Estimates, from a fitted model

For each compound: ML-estimated elastic stiffness c_11 [GPa]; ML-estimated Young's modulus [GPa]; ML-estimated bulk modulus B [GPa]
KNaSeO4, 58, 43.2, 31.3
Pb<sub>0.85</sub>In<sub>0.15</sub>, 47.7, 25.4, 39.5
Ta<sub>0.88</sub>W<sub>0.12</sub>, 293, 208, 208
Ga<sub>5</sub>Ge<sub>3</sub>, 88, 79, 64
Re<sub>0.7</sub>Zr<sub>0.3</sub>Te<sub>2</sub>, 89, 49.4, 36.1
Mo<sub>0.3</sub>Pd<sub>0.7</sub>, 327, 243, 225
Zn<sub>2</sub>Ge, 107, 91, 71
F<sub>2</sub> (P6<sub>3</sub>/mmc), 6.7, 8.7, 3.87
ZrSi<sub>0.95</sub>Ge<sub>0.05</sub>O<sub>4</sub>, 431, 274, 232
PbAgNiTaF<sub>12</sub>, 61, 41.1, 34.2
BrClSr, 62, 38.9, 34.9
Zr<sub>2</sub>Yb<sub>2</sub>O<sub>7</sub>, 326, 243, 182
WAg<sub>6</sub>O<sub>6</sub>, 93, 43.3, 68
B<sub>0.8</sub>Al<sub>0.2</sub>P, 276, 281, 147
SnK<sub>2</sub>F<sub>6</sub>, 53, 34.3, 26.3
Y<sub>3</sub>Sb<sub>5</sub>O<sub>12</sub>, 101, 86, 61
B<sub>0.75</sub>Sc<sub>0.25</sub>N (P6<sub>3</sub>mc), 423, 311, 205
Ni<sub>2</sub>Zn, 221, 179, 163
CoBr3, 32.6, 23.3, 14.9
V<sub>0.11</sub>Nb<sub>0.89</sub> (Im-3m), 236, 94, 166
Pt<sub>0.9</sub>Rh<sub>0.1</sub>, 347, 184, 271
Cu<sub>0.1</sub>Pt<sub>0.9</sub>, 352, 205, 270
PbMg0.58Nb0.42O3, 174, 149, 110
Co<sub>0.75</sub>Ni<sub>2.29</sub>Al<sub>0.88</sub>Ta<sub>0.08</sub>, 245, 217, 181